These calculated values have been blurred a little, so none is exact.

For the E$_{c}$ − ε(3+/2+) of the complex formed by F substituting for O and Si substituting for Y in bixbyite Y$_{2}$O$_{3}$, approximate hybrid DFT (HSE06) yields 4.93 eV.
Checked the approximate DFT (r2SCAN) migration barrier for 3D diffusion for diffusion of the C$_{O}$-V$_{O}$ complex in rhombohedral Al$_{2}$O$_{3}$ (R$\bar{3}$c, corundum, q = 0) and got about 3.23 eV.
For Sb in place of As at the interface of In0.5Al0.5As on In0.5Ga0.5As(001) (1.44×10¹⁴ per cm²), we find the approximate DFT (r2SCAN) dopant energy in bulk In$_{0.5}$Al$_{0.5}$As relative to bulk In$_{0.5}$Ga$_{0.5}$As to be about 0.0 eV.
The approximate r²SCAN+rVV10 with HSE06 band edges result for the VBO (Sr$_{2}$TiO$_{4}$ − AgScSe$_{2}$) of tetragonal Sr$_{2}$TiO$_{4}$(001) grown on trigonal AgScSe$_{2}$(10$\bar{1}$2) is about -2.81 eV.
The approximate HSE06 + spin-orbit coupling result for the VBO (In$_{0.3125}$Ga$_{0.6875}$As − In$_{0.8125}$Ga$_{0.1875}$As$_{0.9375}$P$_{0.0625}$) of an In$_{0.3125}$Ga$_{0.6875}$As/In$_{0.8125}$Ga$_{0.1875}$As$_{0.9375}$P$_{0.0625}$ heterostructure (substrate: InP(110)) is -0.01 eV.
What does approximate DFT (r2SCAN) give for the diffusion activation energy of diffusion of the Ta$_{Nb}$-V$_{Nb}$ complex in Nb? 3.51 eV.
The complex binding energy for Fermi energy at the conduction band edge (positive if bound) obtained with approximate hybrid DFT (HSE06) for the complex formed by Be on a lattice site and Be on a lattice site in diamond (C) is about -4.3 eV.
Using approximate r²SCAN+rVV10, we find that the work of separation without relaxation for 1L-GaSe supported on Ga(010) is 0.5 J/m2.
Approximate hybrid DFT (HSE06) puts the migration barrier for 3D diffusion for diffusion of interstitial P in GaSb (q = -1) (remark: The final single points moved r2SCAN's barrier by +0.25 eV, so it depends on the k-points, or on which electronic state a run finds) at about 0.71 eV.
If approximate PBE0 is used for N on O's site next to Si on Ge's site in α-quartz GeO2 (P3121), the resulting complex binding energy for N$_{O}^{•}$ + Si$_{Ge}^{×}$ ⇌ (N$_{O}$-Si$_{Ge}$)$^{•}$ (positive if bound) is about 0.0 eV.
The approximate r²SCAN (Ansatz, on a learned potential's structure, grain ang: 15, mesh ang: 32, relaxed ang: 10) functional places the energy of segregation per defect for a Σ5(310) grain boundary in iridium with silicon segregated to interstitial site 1 at -1.37 eV.
In the approximate hybrid DFT (HSE06) description of the complex formed by B substituting for Si and C substituting for N in beta-Si$_{3}$N$_{4}$, the complex binding energy for neutral pair from neutral constituents (positive if bound) is about 0.79 eV.
Approximate hybrid DFT (HSE06) site energy when replacing nitrogen in the interior of GaN, with the main interface site taken as zero for substitutional C on the N site at the In$_{0.25}$Ga$_{0.75}$N/GaN(0001) interface (2.85 × 10¹⁴ atoms per square centimeter): 0.2 eV.
For the ε(+/0) − E$_{v}$ of the complex formed by Re substituting for Mo and a S vacancy in molybdenite (MoS$_{2}$) (P6$_{3}$/mmc), approximate DFT (r2SCAN) yields about 0.16 eV.
Approximate DFT (r2SCAN) | O in place of As at the interface of In0.5Al0.5As on In0.5Ga0.5As(001) (1.44×10¹⁴ per cm²) | change in the band discontinuities ΔE$_{v}$ and ΔE$_{c}$ (In$_{0.5}$Al$_{0.5}$As minus In$_{0.5}$Ga$_{0.5}$As) | 0.05 eV
For the complex binding energy for N$_{O}^{••••}$ + Si$_{Y}^{•}$ ⇌ (N$_{O}$-Si$_{Y}$)$^{•••••}$ (positive if bound) of the complex formed by N substituting for O and Si substituting for Y in cubic Y$_{2}$O$_{3}$ (remark: N_O–Si_Y(+5) has rearranged away from the named sites; N_O–Si_Y(+5) may not be converged), approximate PBE0 yields about 1.11 eV.
